compound; symmetry; case; method; remark; result
amorphous Si92Ta8 oxynitride with 50% N; -; -; ML-r²SCAN with HSE06's shift; "a learned potential made the glass; this method failed a lab check"; predicted E_Tauc 3.92 eV
Ga2S3; Cc; Mg on Ga's site; ML-r²SCAN with HSE06 band edges; further charges may be stable; trap level E_t − E_v (+/0) 0.32 eV
Ca2HfS4; Cmmm; (201) surface; ML-r²SCAN+rVV10; -; IP 5.58 eV
Sr2CuMoN2O10; P21/c; -; ML-r²SCAN+U; -; ΔE_f -1.68 eV/atom
CaZr2Cd3Pb2O12; R-3; vacant lead site (Va(Pb)), in the growth that favours it most; ML-r²SCAN with HSE06 band edges; further charges may be stable; defect formation enthalpy with the Fermi energy at midgap 5.18 eV
Y2Hf3Zr3Co16; R3m; (02-21)-oriented surface; ML-DFT (r2SCAN); -; surface energy 2.25 J m-2
melt-quenched amorphous Ge0.63Nb0.19Mg0.18Ox; -; -; ML-r²SCAN+rVV10; a learned potential made the glass; Young modulus 67 GPa
Pb(111) on Al-ended Ti3AlC2(0001) (312 MAX structure); -; -; ML-r²SCAN+rVV10; this method failed a lab check; work of interfacial separation per unit area 1.28 J m-2
V9Se8; P1; at 300 K; ML-DFT (r2SCAN); -; κ_lat without phonon-isotope scattering 5.5 W/mK
CaPa2S6; P-31m; (0001)-oriented surface; ML-r²SCAN+rVV10; -; IP 6.96 eV
Rh3Au/a-ZrO2 stack; -; -; ML-DFT (r2SCAN); a learned potential made the glass; W_sep (unrelaxed) 1.21 J m-2
InP/In0.125Al0.75Ga0.125As0.8125Sb0.1875 interface, (001) orientation, at the in-plane lattice constant of GaAs; -; -; ML-HSE06+SOC; this method failed a lab check; ΔE_v (InP relative to In0.125Al0.75Ga0.125As0.8125Sb0.1875) -0.30 eV